Estimated by a model fitted to DFT

| Crystal | Space group | Case | Theory | Result |
|---|---|---|---|---|
| zinc-blende ZnTe | - | interstitial Hf atoms in the +3 charge state | ML-predicted HSE06 | hopping barrier for long-range diffusion 1.7 eV |
| SiC | P63mc | Ni migration by the vacancy mechanism, 4H, on Si's site, paired with a vacancy of Si, charge 0 | estimated r2SCAN | migration barrier 4.39 eV |
| Ge | - | Ti(i) carrying total charge +4, diamond-cubic | ML-estimated r2SCAN | activation energy for migration 1.16 eV |
| SiO2 | P3221 | H interstitial carrying total charge +1, α-quartz | ML-predicted r2SCAN | migration energy 0.48 eV |
| Cu2O | Pn-3m | Mn migration by the interstitial mechanism, cuprite, charge +2 | ML-predicted HSE06 | migration energy 0.28 eV |
| ZrO2 | P42/nmc | Sb migration by the interstitial mechanism, tetragonal, charge +5 | surrogate HSE06 | diffusion barrier 2.91 eV |
| InGaAs2 | - | interstitial Ti [+3], ordered zinc-blende | estimated r2SCAN | migration barrier 1.23 eV |
| AlN | - | Cl on the N site paired with a N vacancy with charge +1, wurtzite | surrogate HSE06 | migration energy 5.17 eV |
| C | Fd-3m | S hopping via vacancies, diamond-cubic, on C's site, paired with a vacancy of C, charge -1 | estimated HSE06 | hopping barrier for long-range diffusion 7.46 eV |
| TiSi2 | Fddd | Cd_Ti-V_Ti pair, C54 | surrogate r2SCAN | migration barrier 3.99 eV |
| InP | F-43m | Te hopping via vacancies, zinc-blende, on P's site, paired with a vacancy of P, charge 0 | ML-predicted HSE06 | rate-limiting migration barrier 2.61 eV |
| ZrN | - | Zn_Zr + V_Zr complex, rock-salt | estimated r2SCAN | hopping barrier for long-range diffusion 3.42 eV |
| zinc-blende CdTe | - | S_Te + V_Te complex in the +1 charge state | ML-HSE06 | migration barrier 1.46 eV |
| TiO2 | P42/mnm | phosphorus hopping via vacancies, rutile, on Ti's site, paired with a vacancy of Ti, charge -3 | surrogate HSE06 | migration barrier 2.08 eV |
| zinc-blende ZnSe | - | Sn_Zn + V_Zn complex in the 0 charge state | ML-estimated r2SCAN | hopping barrier for long-range diffusion 1.58 eV |